Estimates for ideal, clean interfaces

face-centered cubic Pt(111)/CsCl-type HoMg(100) stack | ML-estimated r²SCAN+rVV10 | interface separation energy: 4.75 J/m2